Estimated by a model fitted to DFT

cubic TbNiSb(100) with an orthorhombic RuAs2(101) overlayer | ML-r²SCAN+rVV10 | interface separation energy: 2.4 J/m²
monoclinic Ga2Se3(010) with an orthorhombic V2B3(010) overlayer | ML-r²SCAN+rVV10 (remark: this method failed a lab check: work of separation) | interface separation energy: 2.2 J/m²
D022 NbGa3(001) with a hexagonal La(0001) overlayer | ML-r²SCAN+rVV10 | interface separation energy: 2.7 J/m²
cubic HfPdSn(100) with an orthorhombic YGe3(010) overlayer | ML-r²SCAN+rVV10 (remark: this method failed a lab check: work of separation) | interface separation energy: 2.6 J/m²
hexagonal GaN(0001)B with a hexagonal Pm(0001) overlayer | ML-r²SCAN+rVV10 (remark: this method failed a lab check: work of separation) | interface separation energy: 3.3 J/m²
tetragonal Mo5Si3(100) with a tetragonal YB4(001) overlayer | ML-r²SCAN+rVV10 | interface separation energy: 4.3 J/m²
cubic InAs(100) with a hexagonal WN(10-10) overlayer | ML-r²SCAN+rVV10 (remark: this method failed a lab check: work of separation) | interface separation energy: 0.6 J/m²
orthorhombic GeS(100) with an orthorhombic YSi(001) overlayer | ML-r²SCAN+rVV10 (remark: this method failed a lab check: work of separation) | interface separation energy: 1 J/m²